Estimates, from a fitted model

Keep in mind that the ML-estimated melting point of F2 is 88 K.